We used a machine-learned model to estimate what the named method would give for every value below; these are not calculations or measurements. Some random noise has been added.

Based on ML-estimated HSE06, the trap binding energy (last interstitial only, all species neutral, positive if trapped) for the Ta interstitial bound to a single Sb4V defect in Ge is estimated at about 1.8 eV.
In ML-estimated HSE06, the pairing energy (isolated neutral defects minus neutral pair, positive if bound) associated with SiGe with Au substituting for Ge sitting right next to the Co_i defect is 1.32 eV.
In ML-estimated HSE06, the pair binding strength (energy by which the neutral pair lies below its separate neutral constituents) associated with the nearest-neighbour pair of the Li_Zn substitutional defect and the Si-on-Te substitution in ZnTe (F-43m) is about 0.1 eV.
Method: ML-estimated r2SCAN; property: separation energy per unit area (after relaxation, impurity kept on the side that minimizes the energy); structure: Sb(0001) on fluorite-type CoSi2(110) with N at 0.86 monolayer coverage trapped beneath the film (remark: not checked against measurements); value: 0.6 J/m2.
Based on ML-estimated r2SCAN, the relaxed work of adhesion for the Ag(111)/ζ-Fe2N-type W2C(101) interface after the addition of 2.4 O atoms per square nanometre (remark: not checked against measurements) is estimated at 1.12 J/m2.
Using ML-estimated r2SCAN+rVV10, we find that the work of separation (relaxed, with the impurity staying on whichever surface gives the lower energy) for Pb(111) on Hf-ended HfB2(0001) (aluminium diboride structure) with O at a coverage of 0.43 ML trapped beneath the film (remark: this method has passed no lab check, and failed one on pairs that react) is about 1.3 J/m².
Modelling the Mn interstitial and Mn at an interstitial site side by side in SiGe with ML-estimated HSE06, one finds that the binding energy (energy released when two neutral defects form a neutral pair) is 1.5 eV.
The total vacancy-dopant binding energy that ML-estimated HSE06 assigns to the BC3V cluster in Ge (Fd-3m) (remark: all defects neutral) is 0.79 eV.
For the binding energy (neutral pair relative to its separate neutral parts, positive if bound) of one Sr atom in place of a host W atom directly beside Ni occupying one W site in bulk 2H-WSe2, ML-estimated HSE06 yields 1.16 eV.
